Machine-learning estimates, not calculations

Task: estimate the surrogate HSE06 hybrid DFT result for Si on C's site next to interstitial N in C in Fd-3m (remark: shallow levels aren't counted).
Answer: ε(0/-1) − E$_{v}$ 3.1 eV

Q: What does ML-predicted HSE06 hybrid DFT give for a pair made of Lu at the Sn position and C at the O position in rutile tin dioxide in P4$_{2}$/mnm (remark: shallow levels aren't counted)?
A: The ε(+5/+3) − E$_{v}$ is 1.79 eV.

Task: estimate the estimated HSE06 hybrid DFT result for a pair made of Cu in an interstitial position and B at the C position in 3C-silicon carbide in F$\bar{4}$3m (remark: shallow levels aren't counted).
Answer: ε(+1/0) − E$_{v}$ 0.31 eV

Task: estimate the estimated HSE06 hybrid DFT result for a pair made of Na in an interstitial position and Hf at the Zr position in monoclinic zirconium dioxide (remark: shallow levels aren't counted).
Answer: ε(+1/-1) − E$_{v}$ 5.1 eV